Estimated by a model fitted to DFT

Calculations on Cr at an interstitial site adjacent to the La_Hf substitutional defect in HfZrO4 [Pc] (an ordered alloy) with ML-HSE06 (remark: shallow levels aren't counted) yield a distance of the +2/+1 level below the conduction band of 3.33 eV.
Calculations on the nearest-neighbour configuration of Ag occupying one Ge site and one Li atom in an interstitial position in α-Ge with ML-HSE06 yield a Fermi-level-dependent binding energy at the conduction band's bottom of 0.81 eV.
Calculations on a complex of the P monovacancy and O occupying one P site at nearest-neighbour separation in cubic InP [F-43m] with surrogate HSE06 (remark: shallow levels aren't counted) yield a transition level above valence band (+2/0) of 0.74 eV.
Calculations on Cl at a N site paired with substitutional F on the N sublattice in wurtzite GaN with ML-predicted HSE06 yield a binding energy (positive if they attract) (Cl_N(0) + F_N(0) → Cl_N–F_N(0)) of 0.82 eV.
With estimated HSE06, we obtain for a nearest-neighbor pair of Sc substituting for Zr and Fe in place of one Zr atom in monoclinic ZrO2 an equilibrium binding energy at the conduction band's bottom of -0.3 eV.
With estimated HSE06, we obtain for the Cu_Hf-Sc_Hf pair in m-HfO2 a defect-pair binding energy for Cu_Hf(+1) + Sc_Hf(-1) → Cu_Hf–Sc_Hf(0) of 0.79 eV.
Calculations on the nearest-neighbour configuration of S substituting for O and substitutional Sn on the Ge site in rutile GeO2 with ML-predicted HSE06 yield a complex binding energy with E_F at the conduction band's bottom of -0.12 eV.
With ML-estimated HSE06, we obtain for a complex of Au in place of one Si atom and a Co atom at an interstitial site in silicon (remark: shallow levels aren't counted) a 0/-1 level relative to the VBM of 0.76 eV.
Calculations on the Ge_Si substitutional defect and one Fe atom in an interstitial position side by side in alpha-quartz SiO2 [P3221] with ML-HSE06 (remark: shallow levels aren't counted) yield a distance of the -1/-2 level below the conduction band of 0.39 eV.
With ML-estimated HSE06, we obtain for Zn on the Ga sublattice paired with As at an interstitial site at nearest-neighbour distance in zinc-blende GaAs [F-43m] a binding energy (positive if they attract) (between neutral defects) of 1.44 eV.
Calculations on Nb migration by the vacancy mechanism in CdTe [F-43m] (zinc-blende, on Cd's site, paired with a vacancy of Cd, charge -2) with estimated r2SCAN yield a hopping barrier for long-range diffusion of 1.43 eV.
Calculations on the B_C-F_i pair in diamond (C) with ML-predicted HSE06 yield a fixed-charge binding energy (q = -1) of 0.28 eV.
With ML-predicted HSE06, we obtain for substitutional Be on the Al site and one S atom in place of a host O atom side by side in alpha-Al2O3 [R-3c] (remark: shallow levels aren't counted) a +1/0 ionization level above the VBM of 2.25 eV.
Calculations on Cr substituting Si and migrating via a Si vacancy, q = 0 in 4H-SiC with ML-r2SCAN yield a migration barrier of 5.22 eV.
With ML-estimated HSE06, we obtain for Mo on Zn's site next to a vacancy of O in wurtzite ZnO [P63mc] (remark: shallow levels aren't counted) a +4/+3 thermodynamic level (from VBM) of 0.52 eV.
With ML-predicted r2SCAN, we obtain for the Pt interstitial in charge state +2 in wurtzite AlN a migration enthalpy of 1.6 eV.
Calculations on substitutional Mg on the B sublattice paired with Zn in place of one B atom in BN [F-43m] with ML-estimated HSE06 (remark: shallow levels aren't counted) yield a thermodynamic charge transition level (-1/-2) from the valence band of 2.23 eV.
Calculations on the nearest-neighbour configuration of the C_O substitutional defect and the N_O substitutional defect in β-Ga2O3 with ML-predicted HSE06 (remark: shallow levels aren't counted) yield a +5/+4 thermodynamic level (from VBM) of 0.65 eV.
Calculations on the interstitial Br atom carrying total charge -1 in WS2 [P63/mmc] (bulk 2H) with estimated r2SCAN yield a migration barrier of 0.84 eV.
With ML-HSE06, we obtain for a vacant O site paired with Mo occupying one In site at nearest-neighbour distance in bixbyite In2O3 (remark: shallow levels aren't counted) a E(+2/+1) − E_VBM of 2.16 eV.
Calculations on hafnium on the silicon site next to a fluorine atom at an interstitial site in Si2N2O [Cmc21] with ML-HSE06 yield a binding energy when E_F lies at mid-gap of 1.04 eV.
With estimated HSE06, we obtain for F substituting for O adjacent to a single Li interstitial in hexagonal La2O3 [P-3m1] a neutral-state association energy of 0.45 eV.
With estimated HSE06, we obtain for a complex of a Sr atom occupying an Al site and Zr substituting for La in rhombohedral LaAlO3 (remark: shallow levels aren't counted) a +1/0 thermodynamic level below the CBM of 4.59 eV.